Learned estimates of DFT results (not calculations)

| Crystal | Symmetry | Case | Method | Migration barrier [eV] |
|---|---|---|---|---|
| copper | - | vacancy-mediated Cu self-diffusion, path: the easiest | ML-r2SCAN on a learned potential's paths | 0.80 |
| CuO3P | R-3, #148 | vacancy-mediated Cu self-diffusion, ion charge: 1, path: the easiest | ML-HSE06 on a learned potential's paths | 0.46 |
| ErRbS2 | P6_3/mmc, #194 | vacancy-mediated S self-diffusion, ion charge: -2, path: the easiest | ML-HSE06 on a learned potential's paths | 1.36 |
| Ba2InSe5Tb | Cmc2_1, #36 | migration of the Ba interstitial, ion charge: 2, path: the easiest | ML-r2SCAN on a learned potential's paths | 0.78 |
| HfTiTc2 | Fm-3m | Hf migration by the interstitial mechanism, path: the easiest | ML-r2SCAN on a learned potential's paths | 0.69 |
| SrMo(PO4)2 | P-1 | Sr migration by the vacancy mechanism, charge: 2, path: the easiest | ML-HSE06 on a learned potential's paths | 1.89 |
| strontium aluminate | Fd-3m, #227 | vacancy-mediated O self-diffusion, ion charge: -2, path: the easiest | ML-r2SCAN on a learned potential's paths | 0.42 |
| MoHg7As7P6 | P21/m | As migration by the vacancy mechanism, charge: 3, path: the easiest | ML-r2SCAN on a learned potential's paths | 0.87 |
| MnS | P21 | Mn migration by the vacancy mechanism, charge: 2, path: the easiest | ML-r2SCAN on a learned potential's paths | 0.69 |
| hafnium oxide | Fm-3m, #225 | vacancy-mediated O self-diffusion, ion charge: -2, path: the easiest | ML-r2SCAN on a learned potential's paths | 0.62 |
| ClO3ScSr2 | P-42_1m, #113 | vacancy-mediated O self-diffusion, ion charge: -2, path: the easiest | ML-r2SCAN on a learned potential's paths | 0.57 |
| O10Zr13 | Pmc2_1, #26 | vacancy-mediated O self-diffusion, path: the easiest | ML-r2SCAN on a learned potential's paths | 2.01 |
| yttrium nitride | Fm-3m, #225 | vacancy-mediated N self-diffusion, path: the easiest | ML-r2SCAN on a learned potential's paths | 2.60 |
| yttrium oxide | C2, #5 | vacancy-mediated O self-diffusion, ion charge: -2, path: the easiest | ML-r2SCAN+rVV10 on a learned potential's paths | 0.82 |
| BiLi6Pb | P4/mmm, #123 | migration of the Pb interstitial, path: the easiest | ML-r2SCAN on a learned potential's paths | 0.26 |
| Mn2O21Pb7Si6 | P-1, #2 | vacancy-mediated Pb self-diffusion, ion charge: 2, path: the easiest | ML-r2SCAN on a learned potential's paths | 1.53 |
| C3SnSr2 | Pmmm, #47 | vacancy-mediated C self-diffusion, path: the easiest | ML-r2SCAN on a learned potential's paths | 1.43 |
| Ag3BiNa9Nb3O16 | R3m, #160 | vacancy-mediated Ag self-diffusion, ion charge: 3, path: the easiest | ML-r2SCAN on a learned potential's paths | 0.61 |
| GaLa2Te4 | P2/m, #10 | vacancy-mediated Te self-diffusion, path: the easiest | ML-r2SCAN+rVV10 on a learned potential's paths | 1.05 |
| TiGe2 | Fddd | Ge migration by the vacancy mechanism, path: the easiest | ML-r2SCAN on a learned potential's paths | 0.21 |
| lutetium orthovanadate | C2/m, #12 | vacancy-mediated Lu self-diffusion, ion charge: 3, path: the easiest | ML-HSE06 on a learned potential's paths | 1.86 |
| GeHg2Rh4S9 | Pnma, #62 | vacancy-mediated S self-diffusion, ion charge: -2, path: the easiest | ML-HSE06 on a learned potential's paths | 1.23 |
| CdO2Rb2 | P2_1/c, #14 | migration of the O interstitial, ion charge: 2, path: the easiest | ML-r2SCAN on a learned potential's paths | 0.86 |
| Ba2O9Te3 | P2_1, #4 | vacancy-mediated Ba self-diffusion, ion charge: 2, path: the easiest | ML-r2SCAN+U on a learned potential's paths | 1.39 |